Estimates, from a fitted model

Property summary for tetragonal RuSnSr2O6 (I4/m): ML-estimated elastic constant C13, 121 GPa.